Estimates, from a fitted model

# ML-estimated average volume per atom [Å³]; ML-estimated modulus of rigidity [GPa]; ML-estimated bulk modulus B [GPa]
Te$_2$VZr$_6$ | 21, 57, 111
P-6m2 CaRh6P4 | 14.1, 77, 198
CsB3O2IH2 | 18.4, 8.0, 14.4
CaHNa$_3$O$_8$P$_2$ | 11.8, 33.4, 60
AuCl$_6$K$_2$Na | 27, 7.9, 18.2
EuLa$_3$O$_6$ (C2/c, No. 15) | 16.8, 50, 119
K4Cr8Mg3Ge3O32 | 14.7, 24.2, 38.4
BaFNaS | 22, 24.8, 42.3
BGaRh | 11.7, 85, 187
Ag$_2$Ga$_2$Sm | 19.9, 36.0, 83
Mo$_{0.55}$O$_4$SrW$_{0.45}$ | 14.5, 35.3, 71
P4/nmm ZrAs2P | 18.4, 61, 105
KLaI2O7 | 17.2, 19.6, 41.3
C2/m Sc2CoSi2 | 16.2, 80, 121
C$_5$H$_3$BF$_2$Cl$_2$ | 13.7, 4.42, 8.1
Li$_2$V$_3$Co$_2$H$_5$C$_5$O$_{12}$ | 10.9, 30.3, 65